Calculated results with some random noise added

monoclinic HfO2 in P21/c, F on O's site next to Ti on Hf's site by approximate HSE06 => complex binding energy, F_O(+1) + Ti_Hf(-2) → F_O–Ti_Hf(-1) 1.22 eV